# Predictions of a model fitted to DFT for real and hypothetical materials

LiY3ScAlSi2 [I4/mcm] by ML-LDA -> formation energy from the elements -0.60 eV atom⁻¹
Ti6RhIr5 [C2/m], (131) facet by ML-r2SCAN -> workfunction 4.39 eV
a-Ga–As–Se (12 at.% Ga, 29 at.% As and 59 at.% Se) by ML-r2SCAN+D3 (remark: a learned potential made the glass) -> estimated electronic band gap ignoring tail states 1.61 eV
CdS(000-1) with a TiSi2 overlayer by ML-r2SCAN -> interfacial energy γ 0.27 J/m^2
amorphous In83Zn9Ge8 oxide by ML-r2SCAN+rVV10 (remark: a learned potential made the glass) -> mass density (ρ) 6.63 g/cm^3
Y4SnS4 [C2/m] by ML-r2SCAN -> G-modulus 35.3 GPa
RbCuHfTe3 [P2_1/m] by ML-r2SCAN+rVV10 -> formation energy from the elements -0.92 eV atom⁻¹
a-Ga–As–Sb–Se (10 at.% Ga, 3 at.% As, 5 at.% Sb and 82 at.% Se) by ML-r2SCAN+rVV10 (remark: a learned potential made the glass) -> mass density (ρ) 4.48 g/cm^3